Approximate values from a learned model for real and hypothetical materials:

ML-r²SCAN+U run on KCr2OsO6 (space group Cm) finished: shear modulus of elasticity = 38 GPa
ML-r²SCAN+rVV10 with HSE06 band edges run on Y2Sc5In3Te15 (space group P21/c), F on Te's site, in the growth that favours it most (remark: further charges may be stable) finished: formation energy (EF = Eg/2) = 1.4 eV
ML-r²SCAN+rVV10 with HSE06 band edges run on monolayer MoSSe (Se side down) on NbN(100) (remark: this method failed a lab check) finished: Schottky barrier Φn = 0.4 eV
ML-r²SCAN run on tetragonal Ta4GaAl (1 0 2) (space group P4/mcc) finished: workfunction = 4.2 eV
ML-r²SCAN run on sulfur in aluminum at 500 K finished: Gibbs free energy of grain boundary segregation = -1.1 eV
ML-r²SCAN run on Ca5Al2Mg (space group I4/mcm) finished: estimated band-gap energy = 0.0 eV
an ML model of a dielectric-dependent hybrid + SOC run on interface of NaNb0.75Sb0.25O3 with KNbO3, strained to AgSbO3 (001) (remark: this method failed a lab check) finished: conduction band discontinuity ΔEc (positive if higher in KNbO3) = -0.5 eV
ML-r²SCAN+rVV10 run on monoclinic Fe2TaSe4 (space group C2/m) finished: E_form = -0.5 eV per atom
ML-r²SCAN run on orthorhombic IrPtAl6 (space group Pmm2) finished: estimated band-gap energy = 0.0 eV
ML-r²SCAN+rVV10 run on FrNaHgSe2 (space group Cmme) finished: κL (avg., isotopically pure, 300 K, r2SCAN-BTE) = 0.5 W/(m K)
ML-r²SCAN run on cubic FrF (space group I-43m) finished: r2SCAN-calculated ε_inf = 2.5
ML-r²SCAN+U+rVV10 run on Rb2Tl3H10O15 (space group R3m) (remark: without LO-TO splitting) finished: top zone-centre optical mode = 3581 1/cm
ML-r²SCAN run on ScZn12 on β-Ga2O3 (100) finished: interfacial energy γ = -1.0 J/m²
ML-r²SCAN run on monoclinic VSb2PO10 (space group C2/c), temperature: 300 finished: κL (avg., isotopically pure, 300 K, r2SCAN-BTE) = 5 W/(m K)
ML-HSE06 + SOC run on interface of GaAs0.5P0.5 with Al0.9375Ga0.0625As, strained to GaAs (001) (remark: this method failed a lab check) finished: conduction band discontinuity ΔEc (positive if higher in Al0.9375Ga0.0625As) = -0.1 eV
ML-r²SCAN run on Sr2Ti2Si3Ge3 (space group P4/mmm) finished: plasma energy = 3.6 eV
ML-r²SCAN run on rhombohedral Rb2Ca(SeO3)2 (space group R-3m) finished: electron effective mass m* = 2.3 m_e
ML-HSE06 + SOC run on interface of GaAs with GaAs0.8125Sb0.1875, strained to InP (001) (remark: this method failed a lab check) finished: conduction band discontinuity ΔEc (positive if higher in GaAs0.8125Sb0.1875) = 0.0 eV
ML-r²SCAN run on tetragonal Mg3ZrTi2Ga6N12 (space group I-42m) finished: E_form = -1.0 eV per atom
ML-r²SCAN run on tetragonal AgGaGe2P4 (2 1 1) (space group I-42m) finished: specific surface energy = 0.7 J/m²
ML-DD-RSH-CAM run on tetragonal YNbO4 (space group I41/a), oxygen vacancy defect (remark: further charges may be stable) finished: trap level Et − Ev (1+/0) = 4.9 eV
ML-r²SCAN+rVV10 run on Fm-3m ThO2(110) on Pnma Rb2CdCl4(010) (remark: this method failed a lab check) finished: interface separation energy = 0.6 J/m²
ML-r²SCAN+rVV10 run on amorphous ZrSiBO (atomic ratio Zr:Si:B:O = 17:18:27:38, mass density 2.899 g cm⁻³) (remark: a learned potential made the glass) finished: Young's modulus of elasticity = 207 GPa
an ML model of the study of adsorption in HSE06+D4 (starting from r²SCAN's structures) run on CuMg2TmW4O16 (space group C2), (100) surface finished: E_ads of CO (HSE06+D4) = -1.1 eV
ML-r²SCAN+rVV10 with HSE06 band edges run on CuAu(101) on NaTaO3(010) (orthorhombic perovskite structure) finished: Schottky barrier Φn = 0.9 eV
ML-r²SCAN run on Ru in Ir at 800 K finished: Gibbs free energy of grain boundary segregation = -0.1 eV
ML-r²SCAN run on rhombohedral V3HgSb4O14 (space group R-3m), neutral oxygen vacancy defect, O-rich conditions finished: formation energy = 2.4 eV
ML-r²SCAN run on tetragonal Sc10Al4Bi5Pt6 (space group P-4) finished: estimated band-gap energy = 0.0 eV
ML-r²SCAN run on (Gd,Be)Ox-inserted amorphous SiO2/HfO2 (inserted cations: 75% Gd, 25% Be) (remark: a learned potential made the glass; this method failed a lab check; the HfO2 is largely crystalline) finished: ΔVth = -0.35 V
ML-r²SCAN run on orthorhombic Na2Pt2Rh2SO7 (space group Cmcm) finished: compression modulus = 123 GPa
ML-r²SCAN+rVV10 with HSE06 band edges run on F-43m Li2AgSb(110) on R-3m SrZrN2(10-14), fit 2 finished: valence band discontinuity ΔEv (positive if higher in Li2AgSb) = 1.5 eV
ML-r²SCAN run on tetragonal YPt2In2 (space group I4/mmm) finished: electrical resistivity at 300 K = 20 μΩ cm